Properties predicted by machine learning

ML-r²SCAN+rVV10 predicts that Br₆SnTi (C2) has a cohesive energy of 3.30 eV/atom. ML-r²SCAN gives Ti3In4Mo5C5 (P4/mmm) a cohesive energy of 5.65 eV/atom. ML-r²SCAN+rVV10 gives C₁₈H₁₀Cl₆O₄ (C2/c) a cohesive energy of 5.04 eV/atom. ML-r²SCAN gives C₂Fe₉Hf₃Rh₉W₄ (P4̄) a cohesive energy of 6.17 eV/atom. ML-r²SCAN gives Cu₂Mg₇MnTe₁₀ (Fm3̄m) a cohesive energy of 3.03 eV/atom. ML-r²SCAN predicts that As₆Ca₃La₃Mg₆NaSe₅ (P3m1) has a cohesive energy of 4.07 eV/atom. ML-r²SCAN+rVV10 predicts that WTaO (P3m1) has a cohesive energy of 7.68 eV/atom. ML-r²SCAN predicts that AuPtY₄ (P1̄) has a cohesive energy of 5.04 eV/atom.